Task: estimate the ML-r2SCAN+rVV10 result for Ag2MnSnTe3S in Cm.
Answer: energy separation to the next valence band of the same spin 0.037 eV

Task: estimate the ML-r2SCAN+U result for MoAgNaCl6 in #163.
Answer: energy separation to the next valence band of the same spin 0.003 eV

Q: What does ML-r2SCAN+rVV10 give for ReRb2Br5F in #107?
A: The energy separation to the next valence band of the same spin is 0.089 eV.

Task: estimate the ML-r2SCAN+U result for Zn2CuSrF8 in #65.
Answer: energy separation to the next valence band of the same spin 0.607 eV

Task: estimate the ML-r2SCAN+U result for GaV2AlP8O28 in #1.
Answer: energy separation to the next valence band of the same spin 0.028 eV

Q: What does ML-r²SCAN give for Ga2Cu(CO3)2 in P21/c?
A: The energy separation to the next valence band of the same spin is 0.005 eV.

Q: What does ML-r²SCAN give for TiCr2MoS3O4 in Cm?
A: The energy separation to the next valence band of the same spin is 0.216 eV.

Q: What does ML-r2SCAN+U give for IrCoSr2Te5 in #9?
A: The energy separation to the next valence band of the same spin is 0.099 eV.

Task: estimate the ML-r2SCAN+U result for Ge4CoO8 in C2/m.
Answer: energy separation to the next valence band of the same spin 0.211 eV

Task: estimate the ML-r2SCAN+U result for AlPMoO6 in P42nm.
Answer: energy separation to the next valence band of the same spin 0.008 eV

Task: estimate the ML-r2SCAN+U result for MnCaNa2O4 in #10.
Answer: energy separation to the next valence band of the same spin 0.096 eV

Q: What does ML-r2SCAN+U+rVV10 give for V2Mn4Sc3I6Cl18 in #50?
A: The energy separation to the next valence band of the same spin is 0.003 eV.